Machine-learning estimates, not calculations

When Nb (110) on a WSi$_2$ (101) substrate is calculated with ML-predicted r2SCAN+rVV10, the work of separation per unit area is 4.33 J/m^2.
We ran ML-predicted r2SCAN+rVV10 on CaBr$_2$ (010) on a Ca$_2$GeO$_4$ (101) substrate and found that its work of separation per unit area is 1.14 J/m^2.
We ran ML-predicted r2SCAN+rVV10 on Co$_2$B (101) on a CuAl$_2$ (211) substrate and found that its work of separation per unit area is 3.96 J/m^2.
When HfN (100) on an AlInP$_2$ (112) [zincblende (110)] substrate is calculated with ML-predicted r2SCAN+rVV10 (remark: this method failed a lab check: work of separation), the work of separation per unit area is 1.61 J/m^2.
When ZrC (100) on a polar orthorhombic ZrO$_2$ (100) substrate is calculated with ML-predicted r2SCAN+rVV10 (remark: this method failed a lab check: work of separation), the work of separation per unit area is 1.9 J/m^2.
We ran ML-predicted r2SCAN+rVV10 on Y$_5$Ge$_3$ (10$\bar{1}$0) on a Zr$_2$InN (0001) substrate and found that its work of separation per unit area is 3.07 J/m^2.
We ran ML-predicted r2SCAN+rVV10 on Y$_2$C (0001) on a MgO$_2$H$_2$ (0001) substrate (remark: this method failed a lab check: work of separation) and found that its work of separation per unit area is 0.51 J/m^2.
When Pd$_4$Se (110) on a CaF$_2$ (110) substrate is calculated with ML-predicted r2SCAN+rVV10 (remark: this method failed a lab check: work of separation), the work of separation per unit area is 0.77 J/m^2.
We ran ML-predicted r2SCAN+rVV10 on Fm-3m Ni(100) on Pm-3m KTaO3(100) (remark: this method failed a lab check: work of separation) and found that its work of separation per unit area is 0.52 J/m^2.
When RbTmO$_2$ (0001) on a PdSe$_2$ (001) substrate is calculated with ML-predicted r2SCAN+rVV10, the work of separation per unit area is 0.45 J/m^2.
When R-3m KErS2(10-14) on P63/mmc SrAgP(0001) is calculated with ML-predicted r2SCAN+rVV10, the work of separation per unit area is 0.9 J/m^2.
When NbAu$_2$ (11$\bar{2}$0) on a FeS$_2$ (100) substrate is calculated with ML-predicted r2SCAN+rVV10 (remark: this method failed a lab check: work of separation), the work of separation per unit area is 1.99 J/m^2.
We ran ML-predicted r2SCAN+rVV10 on P63/mmc Mg(10-10) on Pmn21 Cu2ZnSiS4(110) (remark: this method failed a lab check: work of separation) and found that its work of separation per unit area is 0.76 J/m^2.
We ran ML-predicted r2SCAN+rVV10 on RuSe$_2$ (100) on a Zn$_2$SnO$_4$ (001) [spinel (100)] substrate and found that its work of separation per unit area is 0.88 J/m^2.
We ran ML-predicted r2SCAN+rVV10 on Cu (100) on a Ca$_2$Nb$_2$O$_7$ (110) substrate (remark: this method failed a lab check: work of separation) and found that its work of separation per unit area is 0.75 J/m^2.
We ran ML-predicted r2SCAN+rVV10 on P6422 TaSi2(0001) on P63/mmc V2AlC(0001) and found that its work of separation per unit area is 5.82 J/m^2.
We ran ML-predicted r2SCAN+rVV10 on Ta$_3$B$_2$ (100) on a CuInS$_2$ (101) substrate (remark: this method failed a lab check: work of separation) and found that its work of separation per unit area is 2.77 J/m^2.
When Nb$_3$B$_4$ (001) on a Cu$_3$TaTe$_4$ (110) substrate is calculated with ML-predicted r2SCAN+rVV10 (remark: this method failed a lab check: work of separation), the work of separation per unit area is 2.15 J/m^2.
We ran ML-predicted r2SCAN+rVV10 on Pm-3m SrHg(100) on P4/mbm Nb3Si2(100) and found that its work of separation per unit area is 2.07 J/m^2.
When TiAl (110) on a Cu$_6$Sn$_5$ (110) substrate is calculated with ML-predicted r2SCAN+rVV10, the work of separation per unit area is 2.68 J/m^2.
When Co$_2$FeAl (100) on a ZnP$_2$ (001) substrate is calculated with ML-predicted r2SCAN+rVV10 (remark: this method failed a lab check: work of separation), the work of separation per unit area is 2.51 J/m^2.
We ran ML-predicted r2SCAN+rVV10 on Pn-3m Cu2O(110) on F-43m CdSe(110) and found that its work of separation per unit area is 1.17 J/m^2.
When Ir (001) on a WC-terminated W$_2$C (110) (ζ-Fe2N type) substrate is calculated with ML-predicted r2SCAN+rVV10 (remark: this method has passed no lab check, and failed one on pairs that react), the interface separation energy is 5.52 J/m^2.
We ran ML-predicted r2SCAN+rVV10 on BaNbO$_3$ (100) on a WC (11$\bar{2}$0) substrate and found that its work of separation per unit area is 2.88 J/m^2.